# Surrogate-model predictions for known or invented materials

Q: What does ML-HSE06 + spin-orbit coupling give for GaAs0.4375Sb0.5625/Al0.4375Ga0.5625As0.0625Sb0.9375 on InP(001) (remark: this method failed a lab check)?
A: The hole barrier from the first layer into the second is -0.17 eV.

Q: What does ML-HSE06 + spin-orbit coupling give for the interface of In₀.₇₅Al₀.₁₂₅Ga₀.₁₂₅As with ZnₓMg₁₋ₓSe (x = 0.125) grown on GaSb(001) (remark: this method failed a lab check)?
A: The hole barrier from the first layer into the second is 1.52 eV.

Task: estimate the ML-HSE06 + spin-orbit coupling result for Al0.0625Ga0.9375As0.9375Sb0.0625/In0.875Al0.0625Ga0.0625As on AlAs0.875Sb0.125(001) (remark: this method failed a lab check).
Answer: hole barrier from the first layer into the second -0.12 eV

Task: estimate the ML-HSE06 + spin-orbit coupling result for the interface of AlAs with In₀.₁₈₇₅Al₀.₇₅Ga₀.₀₆₂₅As₀.₉₃₇₅Sb₀.₀₆₂₅ grown on InP(001) (remark: this method failed a lab check).
Answer: hole barrier from the first layer into the second -0.16 eV

Q: What does ML-HSE06 + spin-orbit coupling give for the interface of HgₓZn₁₋ₓS (x = 0.5625) with Si₁₋ₓGeₓ (x = 0.25) grown on Si(001) (remark: this method failed a lab check)?
A: The hole barrier from the first layer into the second is -0.70 eV.

Q: What does ML-HSE06 + spin-orbit coupling give for the interface of InAs with Al₀.₈₁₂₅Ga₀.₁₈₇₅As₀.₀₆₂₅Sb₀.₉₃₇₅ grown on InSb(001) (remark: this method failed a lab check)?
A: The hole barrier from the first layer into the second is -0.07 eV.

Task: estimate the ML-HSE06 + spin-orbit coupling result for the interface of InₓGa₁₋ₓP (x = 0.3125) with ZnₓMg₁₋ₓSe (x = 0.0625) grown on In₀.₅Al₀.₅As(110) (remark: this method failed a lab check).
Answer: hole barrier from the first layer into the second 1.51 eV

Task: estimate the ML-HSE06 + spin-orbit coupling result for the interface of Al₀.₃₁₂₅Ga₀.₆₈₇₅As₀.₆₂₅P₀.₃₇₅ with In₀.₁₈₇₅Ga₀.₈₁₂₅As₀.₆₂₅P₀.₃₇₅ grown on InP(001) (remark: this method failed a lab check).
Answer: hole barrier from the first layer into the second -0.10 eV

Task: estimate the ML-HSE06 + spin-orbit coupling result for the interface of Zn₀.₄₃₇₅Mg₀.₅₆₂₅S₀.₅₆₂₅Te₀.₄₃₇₅ with AlₓGa₁₋ₓAs (x = 0.9375) grown on InP(110) (remark: this method failed a lab check).
Answer: hole barrier from the first layer into the second -0.60 eV

Task: estimate the ML-HSE06 + spin-orbit coupling result for the interface of InₓGa₁₋ₓSb (x = 0.6875) with InₓAl₁₋ₓSb (x = 0.25) grown on AlP₀.₃₇₅Sb₀.₆₂₅(001) (remark: this method failed a lab check).
Answer: hole barrier from the first layer into the second 0.46 eV

Q: What does ML-HSE06 + spin-orbit coupling give for In0.0625Al0.8125Ga0.125As0.3125Sb0.6875/In0.1875Ga0.8125As on In0.625Al0.375As(001) (remark: this method failed a lab check)?
A: The hole barrier from the first layer into the second is 0.08 eV.

Q: What does ML-HSE06 + spin-orbit coupling give for the interface of Mg₀.₃₇₅Cd₀.₀₆₂₅Zn₀.₅₆₂₅O with AlN grown on AlN(0001) (remark: this method failed a lab check)?
A: The hole barrier from the first layer into the second is 0.55 eV.